These notes report only estimates from a machine-learned model of what the named methods would give, not calculations or measurements. Some random noise has been added.

The estimated HSE06 prediction for the neutral-pair binding energy (positive when the pair is more stable than its separate neutral parts) of the first-neighbour pair formed by Al on the Hf sublattice and a single Co interstitial in HfO2 (P21/c) is 4.88 eV.
Within estimated HSE06, the binding energy for the first-neighbour pair formed by one Br atom in place of a host S atom and one Ge atom in place of a host W atom in monolayer WS2 (remark: all defects neutral) comes to 2.8 eV.
When crystalline InGaZnO4, with Ga and Zn ordered in rows with the Ag_i defect sitting right next to a single Sc interstitial is treated with estimated HSE06, the pair stabilization energy (energy saved by combining two neutral defects into a neutral complex) is 0.0 eV.
For a defect pair in ZnS with a vacancy on the S sublattice next to Zr at an interstitial site, we find the estimated HSE06 binding energy (cost of moving the two defects far apart, all species neutral) to be about 3.1 eV.
When the C interstitial with Li at an interstitial site as its nearest neighbour in zinc-blende InP is treated with estimated HSE06, the pair binding energy (neutral charge states, negative if unbound) is 1.1 eV.
The value we adopt for the estimated HSE06 binding energy (drop in energy from two distant neutral defects to one neutral pair) of a pair of adjacent defects in quartz-type GeO2 comprising the Sb-on-O substitution and Pd at a site normally held by Ge is 4.9 eV.
According to estimated HSE06, the neutral binding energy (referenced to the two isolated neutral defects, positive if pairing is favoured) for the H_F substitutional defect in the first coordination shell of an extra Mo atom between lattice sites in CaF2 equals 4.23 eV.
Checked the estimated HSE06 binding energy (neutral pair relative to its separate neutral parts, positive if bound) for the Cu_i defect immediately neighbouring the Li_W substitutional defect in WS2 (P63/mmc) and got 1.5 eV.
For a single Zn interstitial as a nearest neighbour of one Ca atom in place of a host In atom in In2O3 (Ia-3), we find the estimated HSE06 binding energy (drop in energy from two distant neutral defects to one neutral pair) to be about 3.1 eV.
The estimated HSE06 data give the binding energy (energy released when two neutral defects form a neutral pair) for the first-neighbour pair formed by the S-on-Se substitution and the Sr_Zn substitutional defect in ZnSe as 1.0 eV.
For the nearest-neighbour pair of one Al atom in place of a host Mg atom and Ga on the Mg sublattice in rock-salt MgO, the neutral binding energy (referenced to the two isolated neutral defects, positive if pairing is favoured) at the estimated HSE06 level of theory is 0.3 eV.
The association energy (energy released on pairing, with all species neutral) that estimated HSE06 assigns to the nearest-neighbour pair of an extra Zr atom between lattice sites and Y occupying one B site in zinc-blende BAs is 1.7 eV.
Estimated HSE06 puts the neutral-pair binding energy for C occupying one Be site next to In on the Be sublattice in BeO at about 0.3 eV.
For the pair binding energy for the nearest-neighbour pair of one Mn atom in place of a host Te atom and a vacancy on the Mo sublattice in monolayer MoTe2 (remark: all defects neutral), the estimated HSE06 value is about 2.6 eV.
[estimated HSE06] The neutral-state binding energy for one Ag atom in an interstitial position next to a single Ni interstitial in 3C-SiC is about 1.6 eV.
[estimated HSE06] The pair binding energy (energy of the isolated neutral defects minus that of the neutral pair) for the nearest-neighbour pair of a single Sc atom replacing Si and one W atom in an interstitial position in ZrSiO4 (I41/amd) is 5.83 eV.
Density functional theory with estimated HSE06 puts the neutral-pair binding energy for the N-on-O substitution as a nearest neighbour of a single Te atom replacing O in α-Al2O3 at about 1.1 eV.
As for HfSiO4 with substitutional Ta on the Si site sitting right next to C at a site normally held by Si, the binding energy (drop in energy from two distant neutral defects to one neutral pair) with estimated HSE06 comes out at about 1.2 eV.
